Estimates from a network trained on simulations (not simulated directly).

According to ML-DFT (r2SCAN), Tl2Te3 (P31c, #159) has a static dielectric constant κ of 48.0. At the ML-r2SCAN+rVV10 with HSE06 band edges level, tetragonal CuGaS2 (110) with a cubic In2O3 (100) overlayer shows a valence band offset Ev(film) − Ev(substrate) of -1.94 eV. According to ML-hybrid DFT (HSE06), CaB2O4 (I-4) has a predicted band gap Eg of 8.38 eV. At the ML-hybrid DFT (HSE06) level, a F vacancy defect in KLiTiF6 (P21/c, #14) (remark: further charges may be stable) shows an E(0/1-) - E_VBM of 7.29 eV. According to ML-DD-RSH-CAM, Hf incorporated on the Y sublattice in BaY2O4 (P1, #1) (remark: further charges may be stable) has an E(1+/0) - E_VBM of 5.86 eV. At the ML-DFT (r2SCAN) level, ZrSnSiO6 (P1, #1) shows an effective hole mass of 4.0 m_e. According to ML-DFT (r2SCAN), La5Ir2Sb (I4/mcm, #140) has a shear modulus G of 16.5 GPa. According to ML-DFT (r2SCAN), the (110) surface of AgTlSnO4 (Imma) has an E_surf of 0.82 J/m2. According to ML-DFT (r2SCAN), Zn5Ir4Rh (P4/mmm) has an ωp of 7.01 eV. According to ML-r2SCAN with HSE06's shift, amorphous Ge39Te42Se19 (remark: a learned potential made the glass; this method failed a lab check) has a predicted optical band gap (Tauc) of 0.59 eV. According to ML-DFT (r2SCAN), the 4H-SiC (0001)/Hf2Pd interface has an interfacial energy γ of 1.23 J/m2. At the ML-DFT (r2SCAN) level, the diamond (001)/Nb3Au interface shows an interfacial energy γ of 3.49 J/m2. According to ML-DFT (r2SCAN), a dilute Sn impurity in Ni (Fm-3m, #225) has a solution energy E_sol (elemental solute reference) of 0.05 eV. At the ML model of a dielectric-dependent hybrid with spin–orbit coupling level, SrSn0.25Ti0.75O3/KTa0.75Nb0.25O3 on AgNbO3(001) (remark: this method failed a lab check) shows a valence band offset Ev(first layer) − Ev(second layer) of 0.16 eV. According to ML-r2SCAN+rVV10 with HSE06 band edges, Mn on Sn's site in BaAl4SnTe8 (C2) (remark: further charges may be stable) has an E(1+/0) - E_VBM of 0.14 eV. According to ML-r2SCAN+rVV10, Li2Zr3SiHgSe11 (P1, #1) (temperature: 300) has an average LTC at 300 K excluding isotope scattering, from r2SCAN Boltzmann transport calculations of 0.79 W/m·K.